Surrogate-model predictions

wurtzite ZnO [P6_3mc, no. 186], zinc interstitial complexed with a hafnium substitutional on zinc | surrogate HSE | association energy (Hf(Zn) (q = +2) + Zn(i) (q = +2) ⇌ (Hf(Zn)–Zn(i)) (q = +4), energy released on pairing) -1.75 eV
2H-WS2 [P6_3/mmc, no. 194], tungsten-on-sulfur antisite defect complexed with a gallium substitutional on sulfur | surrogate HSE | association energy (Ga(S) (q = +1) + W(S) (q = 0) ⇌ (Ga(S)–W(S)) (q = +1), energy released on pairing) 0.5 eV